ML estimates for possibly hypothetical materials (not first-principles results)

Within ML-r2SCAN, CaRaF4 [P4_2/mnm] is found to have a vibrational free energy (1000 K) of -363 meV/atom.
Within ML-r2SCAN+rVV10, FeZnSi2N4 [P-3] is found to have a largest atomic moment of 3.23 μB.